Estimated by a model fitted to DFT

Ti₂O₃(11-20) grown on Ta₂Se(001) by surrogate r²SCAN+rVV10 → work of separation 0.43 J/m²